Estimates only: a machine-learned model predicted what each named method would give, and no value below is a calculation or measurement. Some random noise has been added.

The table lists the surrogate HSE06 hybrid DFT binding energy (positive if they attract) (between neutral defects) for manganese on a lattice site neighboring scandium on a lattice site in Si as about 1.9 eV.
Applied to the Zn_i defect located at the Si(001)/a-Hf₀.₅Zr₀.₅O₁.₄₅N₀.₃₆ boundary (remark: an idealized interface; a learned potential made the glass), surrogate r2SCAN meta-GGA gives the minimum segregation energy (interface minus semiconductor interior, at the most favourable site) as -2.0 eV.
In the surrogate HSE06 hybrid DFT description of the P_C-Li_i associate in 3C-SiC (F-43m, #216), the binding energy (positive if they attract) (between neutral defects) is 0.40 eV.
With surrogate HSE06 hybrid DFT, the binding energy (positive if they attract) (between neutral defects) for a complex of N-site S and the Ta interstitial (S_N–Ta_i) in 2H-AlN is -0.10 eV.
Entry for F on As's site next to interstitial N in cubic BAs (F-43m): surrogate HSE06 hybrid DFT Eb (positive = bound) for neutral pair from neutral constituents = about 3.96 eV.
We report the surrogate HSE06 hybrid DFT binding energy (positive if they attract) (between neutral defects) for the hydrogen-iron pair (H$_{i}$–Fe$_{i}$) in monoclinic HfO$_{2}$ (P2$_{1}$/c, monoclinic) as 1.0 eV.
The pair binding energy for neutral pair from neutral constituents (isolated defects minus complex) obtained with surrogate HSE06 hybrid DFT for Pt_{i}–Zr_{Ge} in diamond-cubic germanium is 2.9 eV.
Result for Rh(001) bonded to rutile-type TiO₂(110) with 9.8 sulfur atoms per square nanometre in between (remark: this method failed a lab check: a work of adhesion's change between two substrates), surrogate r2SCAN+rVV10 level, relaxed separation work: about 0.45 J/m2.
For a complex of carbon on the arsenic site and copper on the gallium site in GaAs, the association energy (neutral defects, positive means attraction) expected from surrogate HSE06 hybrid DFT is about -0.26 eV.
Within surrogate HSE06 hybrid DFT, the total neutral-cluster binding energy for a vacancy with one P and two Al on neighbouring lattice sites in diamond-cubic Ge comes to about 2.6 eV.
Surrogate r2SCAN meta-GGA interfacial work of separation for Sn(100) on LiTaO₃(112̄0) with boron impurities at 4.9e14 cm⁻² between them (remark: not checked against measurements): 0.23 J/m2.
Applied to a single copper interstitial at the junction of TiC and Si(111) (remark: an idealized interface), surrogate r2SCAN meta-GGA gives the segregation energy (minimum dopant energy over interface sites minus its energy within the semiconductor) as about -1.52 eV.
The separation energy per unit area (after relaxation, impurity kept on the side that minimizes the energy) for a film of Ir(111) on rutile-type TiO₂(101) with nitrogen at a dose of 5.0e14 cm^-2 at the interface (remark: not checked against measurements), according to surrogate r2SCAN meta-GGA, is 0.26 J/m2.
The surrogate HSE06 hybrid DFT prediction for the neutral-pair binding energy of a defect pair in ML WSe₂ with the boron adatom next to gallium on the W sublattice is 3.0 eV.
Surrogate HSE06 hybrid DFT predicts the binding energy Eb for neutral pair from neutral constituents (positive = bound) for Pt_Si–Pd_i in diamond cubic Si to be 1.6 eV.
For the (La_Ca + Ge_Ca) complex in CaF₂ (Fm3̄m, No. 225), the surrogate HSE06 hybrid DFT binding energy E_b for neutral pair from neutral constituents (energy cost of separating the pair) is about 1.3 eV.
